Estimates from a network trained on simulations (not simulated directly).

amorphous Ta80Ni20 oxide by ML-r²SCAN (remark: a learned potential made the glass) => static relative permittivity ε_r 18.2
amorphous Zr55Cu45 oxide by ML-r²SCAN (remark: a learned potential made the glass) => static relative permittivity ε_r 20.8
amorphous 66SiO₂-20ZrO₂-14CaO (mol%) by ML-r²SCAN (remark: a learned potential made the glass) => static relative permittivity ε_r 7.39
amorphous 68.1HfO₂-27.2WO₃-4.7Bi₂O₃ (mol%) by ML-r²SCAN (remark: a learned potential made the glass) => static relative permittivity ε_r 16.4
amorphous 38.9In₂O₃-26.4HfO₂-19.4SnO₂-15.3ZnO (mol%) by ML-r²SCAN (remark: a learned potential made the glass) => static relative permittivity ε_r 16.6
amorphous Ge₄₁As₄S₄₁Te₁₄ by ML-r²SCAN (remark: a learned potential made the glass) => static relative permittivity ε_r 14.7
amorphous 61MgO-24SiO₂-15WO₃ (mol%) by ML-r²SCAN (remark: a learned potential made the glass) => static relative permittivity ε_r 9.1
amorphous 67.5SiO₂-32.5Nb₂O₅ (mol%) by ML-r²SCAN (remark: a learned potential made the glass) => static relative permittivity ε_r 9.4
amorphous Al75Ti17Ba8 oxide by ML-r²SCAN (remark: a learned potential made the glass) => static relative permittivity ε_r 11.1
amorphous Ge₂₃As₃₆Se₂₇Te₁₄ by ML-r²SCAN (remark: a learned potential made the glass) => static relative permittivity ε_r 14.6
amorphous 60P₂O₅-24ZnO-16GeO₂ (mol%) by ML-r²SCAN (remark: a learned potential made the glass) => static relative permittivity ε_r 5.60
amorphous 46ZrO₂-44TiO₂-10TeO₂ (mol%) by ML-r²SCAN (remark: a learned potential made the glass) => static relative permittivity ε_r 24.8